Fe2S (P-3m1) by ML-DFT-r2SCAN → slope of ln(magnetic moment) vs. ln(volume) 0.50
Y4SnTi3 (Pmm2) by ML-DFT-r2SCAN → reflectivity at the dip wavelength 46.1 %
Cmc21 Al4CO4(110) on F-43m ZnTe(110) by ML-r²SCAN+rVV10 → interface dipole potential 0.03 eV
FrNb(PO4)2 (C2/m) by ML-DFT-r2SCAN → CB1–CB2 separation 0.35 eV